Rough figures, taken from calculations and perturbed at random.

Within the approximate DFT (r2SCAN) approximation, the metastable trap level E_t − E_v (-1/-2) for Kᵢ-B_Si in alpha-quartz silicon dioxide (remark: the host may rearrange around B_Si–K_i(-2); some electrons of B_Si–K_i(-2) may be the host's own) takes the value 5.61 eV.
We report the approximate DFT (r2SCAN) metastable trap level E_t − E_v (0/-1) for a vacancy of O next to a vacancy of Sn in rutile SnO2 (P42/mnm) (remark: v_O–v_Sn can rearrange into a lower defect) as about 1.13 eV.
Applied to Li on Zn's site next to a vacancy of O in InGaZnO4 (P2/m, an ordered alloy), approximate PBE0 gives the metastable trap level E_t − E_v (+1/0) as 3.53 eV.
[approximate DFT (r2SCAN)] The metastable trap level E_t − E_v (-3/-4) for a vacancy of Al next to interstitial H in θ-Al2O3 (C2/m) (remark: v_Al–H_i(-4) may not be converged) is 3.34 eV.
With approximate DFT (r2SCAN), the metastable trap level E_t − E_v (+5/+4) for the point defect N_O in o-hafnia (Pca2₁, orthorhombic) (remark: the host may rearrange around N_O(+5); N_O(+5) may not be converged) is 0.1 eV.
Within approximate PBE0, the metastable trap level E_t − E_v (-3/-4) for W_Hf-Sr_Hf in monoclinic HZO (Pc, monoclinic, ordered alloy) comes to 5.5 eV.
The approximate DFT (r2SCAN) metastable trap level E_t − E_v (+1/0) for Si on Ga's site next to Te on P's site in zinc-blende GaP (F-43m) is 1.00 eV.
In this work, the metastable trap level E_t − E_v (-1/-2) for a vacancy of In next to interstitial F in bixbyite In2O3 (Ia-3) (remark: v_In–F_i(-2) can rearrange into a lower defect; the host may rearrange around v_In–F_i(-2); v_In–F_i can rearrange into a lower defect) at the approximate DFT (r2SCAN) level is about 1.13 eV.
We report the approximate hybrid DFT (HSE06) metastable trap level E_t − E_v (-3/-4) for Si on Zr's site next to a vacancy of Zr in monoclinic ZrO2 (P21/c) (remark: Si_Zr–v_Zr(-4) may not be converged) as about 1.58 eV.
We consider V_Te-N_Te in zinc-blende ZnTe (remark: N_Te–v_Te can rearrange into a lower defect), for which the approximate hybrid DFT (HSE06) metastable trap level E_t − E_v (+1/0) is about 1.65 eV.
Applied to the point defect Hᵢ in zinc-blende SiGe (ordered alloy), approximate hybrid DFT (HSE06) gives the metastable trap level E_t − E_v (+1/0) as about 0.78 eV.
The approximate DFT (r2SCAN) number for the metastable trap level E_t − E_v (+2/+1) of Te_As-O_As in B3 aluminum arsenide is 1.2 eV.
Note on Zn on Ga's site next to a vacancy of As in zinc-blende GaAs (F-43m): metastable trap level E_t − E_v (+1/0) with approximate DFT (r2SCAN) is about -0.10 eV.
